compound & space group & case & theory & remark & result \\
\hline
a-Si0.71Al0.26Sr0.03O0.978N0.575 & - & - & ML-r2SCAN meta-GGA & a learned potential made the glass & static dielectric constant ε_0 7.0 \\
gallium antimonide/indium antimonide interface (substrate: GaSb(001)) & - & - & ML-HSE06 + SOC & this method failed a lab check & VBM of GaSb relative to InSb -0.3 eV \\
monoclinic Ca6ErAs8Pd4Pt & Pm & - & ML-r2SCAN meta-GGA & - & ħω_p 2.9 eV \\
tetragonal Rh4PdCu4 & I4/mmm & - & ML-r2SCAN meta-GGA & - & predicted E_g 0.0 eV \\
Ta2O5 & Cm & W on Ta's site & ML-HSE06 hybrid DFT & further charges may be stable & (+/0) thermodynamic transition level above the valence band edge 3.6 eV \\
B-terminated zirconium diboride (0001) (aluminium diboride structure) covered by cobalt(0001) & - & - & ML-r2SCAN+rVV10 & this method failed a lab check & interfacial work of separation 5.1 J/m² \\
NaBaSb & P4/nmm & - & ML-r2SCAN+rVV10 & - & shear modulus of elasticity 18 GPa \\
trigonal ZrHf2C3 & P-3m1 & - & ML-r2SCAN meta-GGA & - & shear modulus of elasticity 188 GPa \\
tetragonal Sc2Zr2BiAs & I4mm & (114) face & ML-r2SCAN meta-GGA & - & surface energy 1.2 J/m² \\
rhombohedral Be2Al3BiO8 & R-3m & - & ML-r2SCAN meta-GGA & - & predicted E_g 3.3 eV \\
monoclinic Ag2CeBiSe4 & P2/m & - & ML-r2SCAN+rVV10 & - & formation enthalpy -0.8 eV atom⁻¹ \\
In0.5625Ga0.4375As/In0.8125Al0.1875As0.9375P0.0625 interface (substrate: GaAs(110)) & - & - & ML-HSE06 + SOC & this method failed a lab check & VBM of In0.5625Ga0.4375As relative to In0.8125Al0.1875As0.9375P0.0625 0.0 eV \\
amorphous As24Ge6Ga6S64 & - & - & an ML model of a learned potential & - & mass density 2.9 g/cm^3 \\
Cu2YScS4 & I-4 & - & ML-r2SCAN+rVV10 & - & formation enthalpy -1.4 eV atom⁻¹ \\
monoclinic TlSi3C & Cc & neutral C-site vacancy, C-rich & ML-r2SCAN meta-GGA & - & formation energy E_f 2.5 eV \\
CaPdTe & F-43m & Pd vacancy, in the growth that favours it most & ML-r2SCAN with HSE06 band edges & further charges may be stable & formation energy ΔE_f with the Fermi level at the center of the bandgap -0.3 eV \\
FeNi2B & Pnma & (101) surface & ML-r2SCAN meta-GGA & - & surface energy 2.5 J/m² \\
KSnAs & P63/mmc & (11-20) surface, from the bulk band edges & ML-HSE06 hybrid DFT & - & E_vac − E_VBM 3.4 eV \\
rhombohedral LaS & R-3m & (0001) face & ML-r2SCAN meta-GGA & - & surface energy 1.2 J/m² \\
tetragonal CuGa2AsSe2 & I-4m2 & Si atom occupying a Ga lattice site & ML-HSE06 hybrid DFT & further charges may be stable & (+/0) thermodynamic transition level above the valence band edge 0.9 eV \\
orthorhombic Ba15La6Sc4Sb20 & Pnma & (001) face & an ML model of the study of adsorption in HSE06 (starting from r2SCAN's structures) & - & E_ad of H using HSE06 -0.1 eV \\
trigonal ordered Al0.5Sc0.5N & P3m1 & (01-11) face & ML-r2SCAN meta-GGA & - & surface energy 2.0 J/m² \\
rhombohedral Li6Ni7Bi7O6 & R-3m & - & ML-r2SCAN meta-GGA & - & predicted E_g 0.0 eV \\
orthorhombic Hf3SnO8 & Cmmm & - & ML-r2SCAN meta-GGA & - & bulk modulus B 223 GPa \\